Estimated by a model fitted to DFT

rock-salt MgO, complex of Be substituting for Mg and one O atom in place of a host Mg atom at nearest-neighbour separation; estimated HSE06 (remark: shallow levels aren't counted); E(-2/-3) − E_VBM: 5.97 eV
wurtzite AlN in P63mc, Cl_N-Ge_Al complex; ML-estimated HSE06 (remark: shallow levels aren't counted); +1/-1 level, VBM-referenced: 5.11 eV
4H-SiC, complex of a N_C substitution and a Zr atom occupying a Si site; surrogate HSE06 (remark: shallow levels aren't counted); +1/0 level, VBM-referenced: 2.27 eV
zinc-blende GaP, nearest-neighbour configuration of S substituting for P and the Li_Ga substitutional defect; ML-predicted HSE06 (remark: shallow levels aren't counted); thermodynamic 0/-1 level above the valence band: 0.21 eV
β-Si3N4, zirconium substituting for silicon paired with a Li_i interstitial; ML-estimated HSE06 (remark: shallow levels aren't counted); position of the -1/-2 level above the VBM: 5.5 eV
diamond-cubic Ge in Fd-3m, complex of a single Fe interstitial and the Ba-on-Ge substitution at nearest-neighbour separation; ML-HSE06 (remark: shallow levels aren't counted); transition level above valence band (+1/0): 0.34 eV
HfO2 in Pca21, Lu on Hf's site next to N on O's site; estimated HSE06 (remark: shallow levels aren't counted); ε(-1/-2) above the valence band maximum: 2.2 eV
β-Ga2O3, Mo substituting for Ga paired with an O interstitial; ML-HSE06 (remark: shallow levels aren't counted); energy of the +3/+2 transition above the valence band top: 1.15 eV
hafnon, HfSiO4, Nb replacing a Hf atom beside In substituting for Hf; ML-predicted HSE06 (remark: shallow levels aren't counted); transition level above valence band (-2/-3): 7.22 eV
sinoite (Si2N2O), La atom occupying a Si site paired with a P_N substitution; surrogate HSE06 (remark: shallow levels aren't counted); -1/-3 level, VBM-referenced: 6.56 eV
cuprite Cu2O, interstitial potassium next to interstitial nickel; estimated HSE06 (remark: shallow levels aren't counted); +2/+1 level, VBM-referenced: 0.32 eV
InGaZnO4 in P2/m, Ba_In substitutional defect adjacent to Mg occupying one In site, an ordered alloy; ML-predicted HSE06 (remark: shallow levels aren't counted); E(0/-1) − E_VBM: 0.87 eV